Surrogate-model predictions

When F-43m CdTe(110) on I-42d ZnSnAs2(110) is calculated with surrogate r²SCAN+rVV10, the work of separation is 0.49 J m-2.
We ran surrogate r²SCAN+rVV10 on the AlB2-type YSi₂ (101̄1)/hexagonal Ti₂GaC (0001) interface and found that its work of separation is 3.58 J m-2.